Machine-learning estimates, not calculations

ML-r2SCAN+rVV10 run on C2/m TaTe2(20-1) on P42/mnm SnO2(100) (remark: this method failed a lab check: work of separation) finished: work of separation = 0.36 J/m²
ML-r2SCAN+rVV10 run on P4/mmm Ba2Nb5O9(001) on Ccce AuSn4(010) finished: work of separation = 0.99 J/m²
ML-r2SCAN+rVV10 run on AlInP₂(001) [zincblende (100)] on KN₃(112) finished: work of separation = 0.54 J/m²
ML-r2SCAN+rVV10 run on Pd₇Se₂(100) on SrMnO₃(111) (remark: this method failed a lab check: work of separation) finished: work of separation = 1.77 J/m²
ML-r2SCAN+rVV10 run on TiAl(101) on N-ended TaN(11−21) (ε-TaN structure) (remark: this method has passed no lab check, and failed one on pairs that react) finished: work of separation = 3.46 J/m²
ML-r2SCAN+rVV10 run on TlInSe₂(211) on tetragonal GeO₂(110) finished: work of separation = 0.64 J/m²
ML-r2SCAN+rVV10 run on ZnAl₂O₄(110) on TiPtGe(110) finished: work of separation = 2.25 J/m²
ML-r2SCAN+rVV10 run on Pm-3m HfRu(100) on P63mc BeO(11-20) (remark: this method failed a lab check: work of separation) finished: work of separation = 2.24 J/m²
ML-r2SCAN+rVV10 run on Pd₇Se₂(001) on MnIr(112) finished: work of separation = 3.55 J/m²
ML-r2SCAN+rVV10 run on HfC(100) on tetragonal MoO₂(001) finished: work of separation = 1.74 J/m²
ML-r2SCAN+rVV10 run on LaRh(010) on Ta₂Ni(110) finished: work of separation = 3.18 J/m²
ML-r2SCAN+rVV10 run on Sc₂O₂S(0001) on cubic C(110) finished: work of separation = 1.41 J/m²
ML-r2SCAN+rVV10 run on Co(0001)–lithium niobate-type LiTaO₃(10−10) interface (remark: this method failed a lab check: a work of adhesion's change between two substrates) finished: work of separation = 1.38 J/m²
ML-r2SCAN+rVV10 run on Au(100) on Nb(111) finished: work of separation = 3.81 J/m²
ML-r2SCAN+rVV10 run on HfMo₂(100) on Ti₂AlC(0001) finished: work of separation = 4.26 J/m²
ML-r2SCAN+rVV10 run on Im-3m Cs(110) on Im-3m Na(100) finished: work of separation = 0.24 J/m²